A machine-learned model estimated all of the following values to approximate the stated functional; they are not calculations or measurements. Some random noise has been added.

ML-predicted HSE06 | the nearest-neighbour pair of the H_i defect and Hf occupying one Sn site in litharge-type SnO (remark: all defects neutral) | defect-pair binding energy | about 1.6 eV
For a complex of one As atom in place of a host C atom and Sc at a site normally held by C at nearest-neighbour separation in C (Fd-3m), the ML-predicted HSE06 binding energy (drop in energy from two distant neutral defects to one neutral pair) is 4.12 eV.
The ML-predicted HSE06 value of the pair dissociation energy (energy needed to split the neutral pair into isolated neutral defects) for the Au_i defect next to a single Pd interstitial in orthorhombic Si2N2O is about 2.62 eV.
[ML-predicted HSE06] The full dissociation energy (cost of separating the cluster into a vacancy and individual dopants, all neutral) for a monovacancy with two S and two In substituted in its first shell in germanium is 5.91 eV.
Next is the Al_C substitutional defect and the Sr-on-C substitution side by side in diamond, where ML-predicted HSE06 puts the neutral complex binding energy at 3.8 eV.
For the As-on-Si substitution at the boundary between Si(110) and a film of ZrSi2 (remark: an idealized interface), the interfacial dopant segregation energy expected from ML-predicted r2SCAN is about -1.2 eV.
Based on ML-predicted r2SCAN, the relaxed adhesion energy (work per area to split the interface, minimized over which surface keeps the impurity) for Cr(110) in contact with scheelite-type PbWO4(101) across an interface containing an amount of H equivalent to 0.17 ML (remark: not checked against measurements) is estimated at 0.73 J/m².
For Rh(111) deposited over 3.5e14 N atoms per square centimetre on LaPO4(010) (monazite structure) (remark: not checked against measurements), we find the ML-predicted r2SCAN work of separation (relaxed separated slabs minus the joined interface, per unit area, with the impurity on its preferred side) to be 0.29 J/m2.
[ML-predicted HSE06] The neutral-state binding energy for a vacancy left by a missing Si atom next to the As-on-Si substitution in SiGe is about 1.4 eV.
Property: pair binding energy (energy of the isolated neutral defects minus that of the neutral pair); system: Na occupying one Ge site in the first coordination shell of one Cd atom in place of a host Ge atom in quartz-type GeO2; ML-predicted HSE06 value: about 3.2 eV.
